Estimates from a network trained on simulations for real and hypothetical materials (not simulated directly).

1. PbN2Cl2 [C2/m]: ML-r2SCAN+rVV10 bulk modulus K 13.6 GPa
2. In2ZrF6(31-2) slab [C2/m]: ML-r2SCAN ionization potential (IP) 5.65 eV